Properties predicted by machine learning for possibly hypothetical materials (not simulated directly):

Calculations on a native Al interstitial in monoclinic CaAl3SiN5 [P21] with ML-r²SCAN with HSE06 band edges (remark: further charges may be stable) yield a trap level Et − Ev (0/+) of 4.11 eV.